According to ML-r²SCAN with HSE06's shift, a-SiLaO$_x$N$_y$ (Si:La = 86:14, O:N = 27:73) (remark: a learned potential made the glass; this method failed a lab check) has an estimated Tauc gap of 4.53 eV. At the ML-r²SCAN with HSE06's shift level, amorphous Zr66Pb20Sc14 oxide (remark: a learned potential made the glass; this method failed a lab check) shows an estimated Tauc gap of 4.00 eV. According to ML-r²SCAN with HSE06's shift, a-Sb$_{0.21}$Se$_{0.71}$S$_{0.08}$ (remark: a learned potential made the glass; this method failed a lab check) has an estimated Tauc gap of 1.24 eV. At the ML-r²SCAN with HSE06's shift level, amorphous Ta68Al14W12Ti6 oxide (remark: a learned potential made the glass; this method failed a lab check) shows an estimated Tauc gap of 4.35 eV. At the ML-r²SCAN with HSE06's shift level, a-La$_{0.72}$Nb$_{0.28}$O$_{1.78}$ (remark: a learned potential made the glass; this method failed a lab check) shows an estimated Tauc gap of 4.69 eV. At the ML-r²SCAN with HSE06's shift level, a-YSiO$_x$N$_y$ (Y:Si = 87:13, O:N = 91:9) (remark: a learned potential made the glass; this method failed a lab check) shows an estimated Tauc gap of 4.19 eV. At the ML-r²SCAN with HSE06's shift level, amorphous Al88B12 oxide (remark: a learned potential made the glass; this method failed a lab check) shows an estimated Tauc gap of 5.76 eV. According to ML-r²SCAN with HSE06's shift, Sr-Al-Zn-O-N glass (cation ratio Sr:Al:Zn = 63:26:11, N/(N+O) = 0.43) (remark: a learned potential made the glass; this method failed a lab check) has an estimated Tauc gap of 2.67 eV. At the ML-r²SCAN with HSE06's shift level, a-Ba$_{0.52}$Ti$_{0.48}$O$_{1.48}$ (remark: a learned potential made the glass; this method failed a lab check) shows an estimated Tauc gap of 4.79 eV. According to ML-r²SCAN with HSE06's shift, a-Hf$_{0.57}$Ti$_{0.43}$O$_2$ (remark: a learned potential made the glass; this method failed a lab check) has an estimated Tauc gap of 4.22 eV. At the ML-r²SCAN with HSE06's shift level, a-Ta$_{0.54}$Nb$_{0.39}$Zr$_{0.07}$O$_{2.465}$ (remark: a learned potential made the glass; this method failed a lab check) shows an estimated Tauc gap of 4.34 eV. According to ML-r²SCAN with HSE06's shift, a-Y$_{0.68}$Al$_{0.32}$O$_{1.5}$ (remark: a learned potential made the glass; this method failed a lab check) has an estimated Tauc gap of 5.48 eV. At the ML-r²SCAN with HSE06's shift level, a-As$_{0.42}$Te$_{0.33}$Se$_{0.25}$ (remark: a learned potential made the glass; this method failed a lab check) shows an estimated Tauc gap of 0.95 eV. According to ML-r²SCAN with HSE06's shift, a-Al$_{0.29}$Zr$_{0.26}$Hf$_{0.27}$Si$_{0.18}$O$_{1.855}$ (remark: a learned potential made the glass; this method failed a lab check) has an estimated Tauc gap of 5.52 eV. According to ML-r²SCAN with HSE06's shift, a-Si$_{0.48}$B$_{0.28}$Al$_{0.24}$O$_{1.74}$ (remark: a learned potential made the glass; this method failed a lab check) has an estimated Tauc gap of 7.15 eV. At the ML-r²SCAN with HSE06's shift level, amorphous Mo57Hf43 oxide (remark: a learned potential made the glass; this method failed a lab check) shows an estimated Tauc gap of 4.02 eV. At the ML-r²SCAN with HSE06's shift level, a-Ge$_{0.28}$Te$_{0.23}$S$_{0.49}$ (remark: a learned potential made the glass; this method failed a lab check) shows an estimated Tauc gap of 1.24 eV. According to ML-r²SCAN with HSE06's shift, a-In$_{0.05}$Ge$_{0.02}$Se$_{0.93}$ (remark: a learned potential made the glass; this method failed a lab check) has an estimated Tauc gap of 1.39 eV. At the ML-r²SCAN with HSE06's shift level, amorphous Si49Ca26B14Ta11 oxynitride with 28% N (remark: a learned potential made the glass; this method failed a lab check) shows an estimated Tauc gap of 4.44 eV. According to ML-r²SCAN with HSE06's shift, amorphous Sb10Se77S13 (remark: a learned potential made the glass; this method failed a lab check) has an estimated Tauc gap of 1.38 eV. According to ML-r²SCAN with HSE06's shift, a-Te$_{0.45}$Ge$_{0.3}$Ti$_{0.25}$O$_2$ (remark: a learned potential made the glass; this method failed a lab check) has an estimated Tauc gap of 3.81 eV. At the ML-r²SCAN with HSE06's shift level, a-Hf$_{0.47}$Zr$_{0.31}$Sc$_{0.12}$Si$_{0.1}$O$_{1.94}$ (remark: a learned potential made the glass; this method failed a lab check) shows an estimated Tauc gap of 5.35 eV. At the ML-r²SCAN with HSE06's shift level, amorphous Ta73Cu27 oxide (remark: a learned potential made the glass; this method failed a lab check) shows an estimated Tauc gap of 4.34 eV. According to ML-r²SCAN with HSE06's shift, amorphous Si95Zr5 oxynitride with 57% N (remark: a learned potential made the glass; this method failed a lab check) has an estimated Tauc gap of 3.97 eV.